Machine-learning estimates for possibly hypothetical materials.

With ML-r²SCAN, we obtain for hexagonal B1 Co3 Zn1 Zr1 in #191 a largest gap in the phonon spectrum of 147 1/cm. With ML-r²SCAN, we obtain for monoclinic Ba4 O10 P3 in #8 a largest gap in the phonon spectrum of 261 1/cm. With ML-r2SCAN+rVV10, we obtain for monoclinic Ag1 Ca1 Sm1 Te3 in #11 a largest gap in the phonon spectrum of 2 1/cm. Calculations on orthorhombic Ni1 Rh1 Sc2 in #29 with ML-r²SCAN yield a largest gap in the phonon spectrum of 1 1/cm.